Estimates for ideal, clean interfaces

Compound & Theory & Remark & Ideal work of separation [J/m²] \\
\hline
P6_3/mmc PtSn(10-10) on top of Fm-3m Rh(100) & surrogate r2SCAN+rVV10 & - & 3.16 \\
R-3 CaPtF6(01-12) on top of Pnma LaRhO3(110) & surrogate r2SCAN+rVV10 & - & 1.17 \\
Im-3m Na(110) on top of P-3m1 Ge2As2Te5(0001) & surrogate r2SCAN+rVV10 & this method failed a lab check: work of separation & 1.25 \\
Pmn21 AgCd2GaS4(100) on Ibam Ba2ZnAs2(010) & surrogate r2SCAN+rVV10 & - & 1.06 \\